formula, functional, remark, predicted Tauc optical gap [eV]
amorphous C81Li19 oxynitride with 74% N, ML-r2SCAN with HSE06's shift, a learned potential made the glass; this method failed a lab check, 3.8
amorphous Sb74Te19As7, ML-r2SCAN with HSE06's shift, a learned potential made the glass; this method failed a lab check, 0.3